Estimates for ideal, clean interfaces

Crystal & Theory & Remark & Result \\
\hline
Rh(111) on LaGaO3(120) (orthorhombic perovskite structure) & ML-estimated r2SCAN+rVV10 & this method failed a lab check: a work of adhesion's change between two substrates & reversible work per unit area to separate the interface into two free surfaces 1.7 J/m2 \\
R-3m LiPb(10-11) on P4/nmm CaHI(001) & ML-estimated r2SCAN+rVV10 & this method failed a lab check: work of separation & work per unit area to separate the interface into two free surfaces 0.3 J/m2 \\
Pnma FeB(001) on R-3 ZnPtF6(01-12) & ML-estimated r2SCAN+rVV10 & this method failed a lab check: work of separation & work per unit area to separate the interface into two free surfaces 1.7 J/m2 \\
P213 FeSi(110) on P42/mnm MgF2(100) & ML-estimated r2SCAN+rVV10 & - & work per unit area to separate the interface into two free surfaces 0.4 J/m2 \\
hexagonal Ru (101̄1) deposited on tetragonal Fe₂B (101) & ML-estimated r2SCAN+rVV10 & - & work per unit area to separate the interface into two free surfaces 4.9 J/m2 \\
hexagonal InN (101̄0) deposited on A-Nd₂O₃ (011̄1) & ML-estimated r2SCAN+rVV10 & - & work per unit area to separate the interface into two free surfaces 1.4 J/m2 \\
AgMg (110)/ZrSiO₄ (101) interface & ML-estimated r2SCAN+rVV10 & this method failed a lab check: a work of adhesion's change between two substrates & reversible work per unit area to separate the interface into two free surfaces 1.4 J/m2 \\
rhombohedral LaAlO₃ (101̄4) deposited on orthorhombic GeSe (001) & ML-estimated r2SCAN+rVV10 & - & work per unit area to separate the interface into two free surfaces 0.7 J/m2 \\